Throughout this document, values are a machine-learned model's estimates of what the named functional would produce, not calculations or measurements. Some random noise has been added.

Checked the ML-estimated DFT (r2SCAN) relaxed separation energy per unit area for a layer of In(101) on a substrate of Al-terminated aluminium diboride-type AlB2(0001) with 0.29 ML of F sandwiched between them (remark: not checked against measurements) and got 0.6 J/m^2.
When the Ag(001)/rock salt-type TiC(001) interface after the addition of 10.7 C atoms per square nanometre (remark: this method has passed no lab check, and failed one on pairs that react) is treated with ML-estimated r²SCAN+rVV10, the relaxed work of separation (impurity left on the energetically preferred surface) is about 1.9 J/m^2.
ML-estimated r²SCAN+rVV10 | the W(110)/rock salt-type NbN(110) junction incorporating an amount of O equivalent to 1/2 ML (remark: this method has passed no lab check, and failed one on pairs that react) | relaxed adhesion energy (work per area to split the interface, minimized over which surface keeps the impurity) | 2.4 J/m^2
For one Ta atom in an interstitial position at an interface site in the Li (bcc)/Si(001) stack (remark: an idealized interface), ML-estimated DFT (r2SCAN) gives the segregation energy (dopant energy at the best interface site minus that inside the semiconductor) as -0.4 eV.
Going by ML-estimated hybrid DFT (HSE06), the pair binding energy (> 0 is attractive) for neutral pair from neutral constituents for the Cr-Br pair (Crᵢ–Br_Si) in zinc-blende SiGe (ordered mixed crystal) should be 1.6 eV.
The segregation energy (dopant energy at the best interface site minus that inside the semiconductor) for Hf at an interstitial site placed at the Be-on-SiGe(001) interface (remark: an idealized interface), according to ML-estimated DFT (r2SCAN), is -2.6 eV.
With ML-estimated hybrid DFT (HSE06), the Eb for neutral defects (> 0 is attractive) for the Se_Te–W_i pair in zinc-blende ZnTe is 0.0 eV.
The ML-estimated hybrid DFT (HSE06) binding energy (positive if they attract) (between neutral defects) for O on Si's site next to interstitial Ni in diamond cubic Si (Fd-3m) is 1.67 eV.
Method: ML-estimated hybrid DFT (HSE06); property: binding energy (positive if they attract) (between neutral defects); structure: the (Agᵢ–Te(P)) defect complex in ZB InP; value: about 0.38 eV.
Using ML-estimated DFT (r2SCAN), we find that the best-site segregation energy (interface minus semiconductor interior) for substitutional P on the Si site at the buried interface of a-Ga2O3-covered Si3Ge(001) (remark: an idealized interface; a learned potential made the glass) is about -0.8 eV.
